interface of Ga0.1875Al0.8125P with GaAs0.125P0.625Sb0.25, strained to Si0.75Ge0.25 (110) by ML-HSE06 + SOC (remark: this method failed a lab check) → band offset VBM(Al0.8125Ga0.1875P) − VBM(GaAs0.125P0.625Sb0.25) -1.21 eV